Within ML-r2SCAN with HSE06 band edges, a Li-for-Sr substitution in NiSrF$_{6}$ [R$\bar{3}$m] (optimal growth conditions for forming the defect) (remark: further charges may be stable) is found to have a formation energy with the Fermi level at midgap of 2.43 eV.

A neutral vacant O site in Ti$_{2}$KSbO$_{6}$ [Pma2] (in the oxygen-rich limit) was studied in ML-r2SCAN, where its defect formation enthalpy ΔH$_{f}$ equals 4.57 eV.

a Zn$_{0.5625}$Cd$_{0.4375}$S$_{0.75}$Te$_{0.25}$/Ge heterostructure grown on Si$_{0.5}$Ge$_{0.5}$(110) was studied in ML-HSE06 with spin–orbit coupling (remark: this method failed a lab check), where its valence band step from Ge to Zn$_{0.5625}$Cd$_{0.4375}$S$_{0.75}$Te$_{0.25}$ equals -1.27 eV.

Np$_{2}$KCs$_{2}$O$_{7}$ [I4/mmm] was studied in ML-HSE06, where its estimated energy gap equals 2.75 eV.

Se on P's site in Cd2GeP4 [Pnma] was studied in ML-HSE06 (remark: further charges may be stable), where its (0/+) donor level above the valence band equals 1.23 eV.

Within ML-r2SCAN, TiH$_{2}$ on an AlN(000$\bar{1}$) substrate is found to have a specific interfacial energy of 1.48 J/m^2.

Cu$_{4}$Sc$_{5}$Se$_{8}$ [C2/c] was studied in ML-r2SCAN+rVV10, where its plasma frequency equals 2.19 eV.

Within ML-HSE06, an O interstitial in Pb$_{3}$As$_{2}$O$_{8}$ [R$\bar{3}$m] (remark: further charges may be stable) is found to have a (0/+) donor level above the valence band of 0.94 eV.